ML estimates

Calculations on calcium phosphide (CaP2) [Pna2_1, No. 33] with ML-r2SCAN yield a static dielectric constant of 12.

With ML-r²SCAN+rVV10 with HSE06 band edges, we obtain for Fm-3m Ir2P(100) on P-4m2 AlInP2(100) [zincblende (110)] (remark: this method failed a lab check) an electron barrier of 1.0 eV.